Estimates from a network trained on simulations for materials that may not exist

Crystal; Space group; System; Functional; Remark; Result
Pd2TeO6; P42/mnm, no. 136; -; ML-r2SCAN+U; -; estimated bandgap 0.00 eV
PtGa10Te10; Pbam, no. 55; -; ML-r2SCAN+rVV10; -; electron effective mass 0.29 m₀
Sr3Al2N4; C2/c; -; ML-r2SCANh; -; high-frequency dielectric constant 4.90
LaTe/AlGaAs2(001) interface; -; -; ML-r2SCAN with HSE06 band edges; this method failed a lab check; Schottky barrier height for electrons 0.92 eV
BaPb2Se3(114) slab; Immm, no. 71; -; ML-r2SCAN+rVV10; -; ionization potential 4.55 eV
Ni9O14; C2/m; -; ML-r2SCAN+U; -; electron effective mass 2.02 m₀
Fm-3m BaF2(111) on Fd-3m Si(111); -; -; ML-r2SCAN+rVV10; this method failed a lab check; ideal work of separation (W_sep) 0.93 J m⁻²
junction between Ga0.125Al0.875Sb and Cd0.9375Zn0.0625Se, strained to InP (001); -; -; ML-HSE06 + SOC; this method failed a lab check; CBO (Zn0.0625Cd0.9375Se − Al0.875Ga0.125Sb) -1.02 eV
RbKGeS3; C2/m, no. 12; -; ML-r2SCAN+rVV10; without LO-TO splitting; top zone-centre optical mode 444 cm-1
Ir; Fm-3m; dilute Ca solute; ML-DFT (r2SCAN); -; heat of solution with respect to the pure elemental solute 0.84 eV
KEu2Cr2InO11; Cmcm, no. 63; -; ML-DFT (r2SCAN); -; high-frequency dielectric constant 4.04
YGa7N8; Cm, no. 8; gallium-on-nitrogen antisite defect; ML-r2SCAN with HSE06 band edges; further charges may be stable; (+1/0) CTL above the VBM 1.80 eV
PtSiO; Pbca; Te on O's site; ML-hybrid DFT (HSE06); further charges may be stable; (+1/0) CTL above the VBM 0.16 eV
Zn3Ga4CuIr8(110) slab; Fm-3m, no. 225; -; ML-RPBE; -; adsorption energy of OH calculated with the RPBE functional 0.26 eV
CuCl(100) deposited on Cu(100), fit 2; -; -; ML-r2SCAN+rVV10; this method failed a lab check; ideal work of separation (W_sep) 1.39 J m⁻²
junction between In0.625Ga0.375As0.5Sb0.5 and In0.1875Al0.8125As0.125Sb0.875, strained to AlSb (001); -; -; ML-HSE06 + SOC; this method failed a lab check; CBO (In0.1875Al0.8125As0.125Sb0.875 − In0.625Ga0.375As0.5Sb0.5) 1.14 eV
Ba4Sb2Te; Cc, no. 9; -; ML-r2SCAN+rVV10; -; estimated bandgap 1.34 eV
Al(100)/1L MoSSe (S side down); -; -; ML-r2SCAN+rVV10; -; work of separation without relaxation 0.49 J m⁻²
crystalline W3ZrN4 gate on SiO2; -; -; ML-DFT (r2SCAN); a learned potential made the glass; ideal work of separation with unrelaxed surfaces 0.74 J m⁻²
amorphous Zr0.49Ta0.31Al0.1Si0.1O2.105; -; -; ML-r2SCAN+rVV10; a learned potential made the glass; mass density 5.84 g/cm^3
KRaNaSnS4; Pmm2, no. 25; carriers: both; ML-HSE06 with spin-orbit coupling where it matters, averaged at 300 K; -; average hole effective mass (HSE06) 1.56 m₀
FeRhO3; P63/mmc, no. 194; evaluated at temperature T = 300 K; ML-DFT (r2SCAN); -; isotopically pure lattice thermal conductivity 42 W/mK
Ba3SrCa6Cu2O16; Fmmm, no. 69; -; ML-hybrid DFT (HSE06); -; high-frequency dielectric constant 4.30
4H-SiC with a Nb0.8Hf0.2O2.4 overlayer; -; -; ML-r2SCAN with hybrid band edges; "a learned potential made the glass; this method failed a lab check"; conduction band discontinuity (barrier for electrons) -0.13 eV